Estimates, from a fitted model

ML-estimated energy gap [electronvolts]:
InNaRb₂Br₆: 3.38
Zn₂NdSbSe₅: 1.44
LaTa₂GdO₈: 4.79
NiMo₀.₉₅Te₀.₀₅O₄: 1.89
Tb₄TiS₄O₄: 0.97
Nb₃CaNaO₉: 3.68
ReRb₂H₉: 5.51
AgPS2: 2.52
ZnIn2Se3.08Te0.92 (I-42m): 1.66
CsDyMgSe3 (Cmcm): 2.82
H1.97Si0.03: 13.04
AlSb0.2As0.8: 1.77
AgLuEuTe₃ (Cmcm): 1.28
Zr₂Sm₂O₅Te₂: 1.65
ScRbTe₂: 1.70
Ce3CoIn2O11Ta: 2.43
Mg₀.₃Mn₀.₇SiN₂: 3.72
BaGe0.1Si0.9F6: 10.19
Y₀.₄Cu₀.₆VO₃: 0.83
Zn₀.₂Ca₀.₈S: 3.70
Sr₂Eu₃Ge₂Se₈: 1.97
MoTaLiS₆: 1.41
AgAl0.4Ga0.6O2: 2.68
GaV₃.₅Nb₀.₅S₈: 0.28
MgO₁₀Sb₂Ti₂: 3.43
MnBr₀.₁N₁.₉O₆: 3.59
Nd₁.₂Dy₂.₈TiSe₄O₄: 0.40
Rb₂Ga₀.₀₁Sn₀.₉₉I₅.₉₉: 1.32
Al₀.₆₂In₀.₃₈N: 3.31
Mg₂CrO₅: 2.49
Mg₂K₃F₇: 10.57
Co₄Cu₃EuO₁₂: 0.10